Approximate values from a learned model for materials that may not exist (not simulated directly).

GeTe₆Y₂Zr (space group P2), Te vacancy defect
functional: ML-HSE06
remark: further charges may be stable
trap level E_t − E_v (+/0): 0.8 eV

Dy2OTe2 (space group P21/c), O on Te's site
functional: ML-r2SCAN with HSE06 band edges
remark: further charges may be stable; 4f levels left out
trap level E_t − E_v (+/0): 0.0 eV

Li₄O₅U (space group I4/m), F incorporated on the O sublattice
functional: ML-HSE06
remark: further charges may be stable
trap level E_t − E_v (+/0): 2.5 eV

BaY2Si2O7F2 (space group P-1), Si vacancy
functional: ML-HSE06
remark: further charges may be stable
trap level E_t − E_v (+/0): 1.8 eV

BaCd2P2 (space group P-3m1), O on P's site
functional: ML-HSE06
remark: further charges may be stable
trap level E_t − E_v (+/0): 1.1 eV

Mg₂SSe₂Zn (space group Cmc2₁), Al incorporated on the Zn sublattice
functional: ML-HSE06
remark: further charges may be stable
trap level E_t − E_v (+/0): 3.5 eV

BeGeAs2 (space group I-42d), O on As's site
functional: ML-r2SCAN with HSE06 band edges
remark: further charges may be stable
trap level E_t − E_v (+/0): 0.0 eV

SrGeN2 (space group Pna21), Ge on Sr's site
functional: ML-r2SCAN with HSE06 band edges
remark: further charges may be stable
trap level E_t − E_v (+/0): 1.1 eV

BaCa₂FGaO₄ (space group I4/mcm), F vacancy defect
functional: ML-HSE06
remark: further charges may be stable
trap level E_t − E_v (+/0): 3.9 eV

Ba₂GeSe₄ (space group Ama2), Y incorporated on the Ba sublattice
functional: ML-DD-RSH-CAM
remark: further charges may be stable
trap level E_t − E_v (+/0): 2.8 eV

As₂BaO₆ (space group C2/c), Ba vacancy defect
functional: ML-HSE06
remark: further charges may be stable
trap level E_t − E_v (+/0): 0.9 eV

AlIn₃Sb₄ (space group P4̄3m), Si incorporated on the Al sublattice
functional: ML-HSE06
remark: further charges may be stable
trap level E_t − E_v (+/0): 0.9 eV